Neural-network predictions for real and hypothetical materials (not first-principles results).

compound  symmetry  system  functional  remark  (0/-1) defect level above the top of the valence band [eV]
ZnAlSbTe  P2221  Te vacancy  ML-r2SCAN with HSE06 band edges  further charges may be stable  1.09
norsethite BaMg(CO₃)₂  R-3c, #167  chlorine substituting for oxygen  ML-r2SCAN with HSE06 band edges  further charges may be stable  3.65
Ca2(Se2O5)(SeO3)  P-1  N on O's site  ML-r2SCAN with HSE06 band edges  further charges may be stable  2.19
Cu₂SiS₃  Cc, #9  chlorine substituting for sulfur  ML-HSE06  further charges may be stable  1.63
BaZrSi₃O₉  P-6c2, #188  antisite zirconium on the silicon sublattice  ML-r2SCAN with HSE06 band edges  further charges may be stable  5.91
PbBiO₂I  I4mm, #107  antisite bismuth on the lead sublattice  ML-r2SCAN with HSE06 band edges  further charges may be stable  2.53
Ba₇Sr₅Mo₄N₁₆  P2₁, #4  carbon substituting for nitrogen  ML-DD-RSH-CAM  further charges may be stable  1.75
Na2YInSe4  P2/c  Se on Na's site  ML-r2SCAN+rVV10 with HSE06 band edges  further charges may be stable  1.24
La₂Cu₂O₂TeS  P4mm, #99  palladium substituting for copper  ML-HSE06  further charges may be stable  0.90
ordered Ga₀.₂₅Al₀.₇₅Sb  P-43m, #215  magnesium substituting for gallium  ML-HSE06  further charges may be stable  0.04
La₂Si₃O₉  C2/m, #12  missing lanthanum atom  ML-DD-RSH-CAM  further charges may be stable  2.47
Cu₂CdGeSe₂S₂  C2, #5  gallium substituting for germanium  ML-r2SCAN with HSE06 band edges  further charges may be stable  0.03
Zn₂As₂O₇  C2/c, #15  missing arsenic atom  ML-HSE06  further charges may be stable  2.35
CaGa₂O₄  Pna2₁, #33  palladium substituting for calcium  ML-r2SCAN with HSE06 band edges  further charges may be stable  3.70
ZnTe  P63mc  Li on Zn's site  ML-DD-RSH-CAM  further charges may be stable  0.06
Mg₄Se₃As  Pmn2₁, #31  lithium substituting for magnesium  ML-HSE06  further charges may be stable  0.54
kieserite (MgSO₄·H₂O)  -  lithium substituting for magnesium  ML-DD-RSH-CAM  further charges may be stable  2.79
LaCuOSe  P4/nmm, #129  yttrium substituting for lanthanum  ML-r2SCAN with HSE06 band edges  further charges may be stable  2.24
As₃N₅  C2/c, #15  missing nitrogen atom  ML-r2SCAN with HSE06 band edges  further charges may be stable  1.82
CaCdBa₂Se₄  P2/m, #10  missing cadmium atom  ML-r2SCAN+rVV10 with HSE06 band edges  further charges may be stable  0.44
Li₆Ho(BO₃)₃  P2₁/c, #14  beryllium substituting for boron  ML-r2SCAN with HSE06 band edges  further charges may be stable; 4f levels left out  1.53
ordered CdTe₀.₇₅S₀.₂₅  Pmm2, #25  nitrogen substituting for sulfur  ML-r2SCAN+rVV10 with HSE06 band edges  further charges may be stable  0.03
Ba₃Sc₄O₉  R-3m, #166  zirconium substituting for scandium  ML-HSE06  further charges may be stable  4.60
Ag₂InBSe₄  I-4, #82  missing selenium atom  ML-HSE06  further charges may be stable  1.52